formula  symmetry  functional  result
BiHgBaRb  F4̄3m, cubic  ML-r2SCAN+rVV10  volume 37.7 Å³/atom
WZnCa₂N₄  Pmn2₁, orthorhombic  ML-r2SCAN  mean longitudinal polar phonon 62.7 meV
Zn5RuNi4  P4/mmm  ML-r2SCAN  elastic constant (C13) 153 GPa
AcVTlCl₄  P2₁/m, monoclinic  ML-r2SCAN+U+rVV10 shifted to the HSE06 gap  predicted onset above band gap 0.192 eV
Na₂OsO₇  P2₁, monoclinic  ML-HSE06  predicted least direct gap 2.92 eV
Li4Sm6Mn4Al3O21  P21/c  ML-r2SCAN+U  distance to the next valence band of its spin 0.016 eV
Ca4Ga8Ag4GeRh4  Imm2  ML-r2SCAN  least unscreened plasma energy over polarisations 2.80 eV
LuCoF₅  C2/c, monoclinic  ML-HSE06  predicted least direct gap 5.22 eV
Pb₄RbK₇S₁₂  Cmc2₁, orthorhombic  ML-r2SCAN  hole mass (along c) 3.8 m_e
ordered Ba₀.₅Sr₀.₅S  P4/nmm, tetragonal  ML-r2SCAN + SOC  conduction spin splitting 0.0 meV
ordered Cs₀.₈Na₀.₂Cl  R3̄m, rhombohedral  ML-r2SCAN+rVV10 shifted to the HSE06 gap  birefringence at 589 nm 0.0032
ReBiBa₂O₆  Fm3̄m, cubic  ML-r2SCAN  log moment slope with log volume 0.22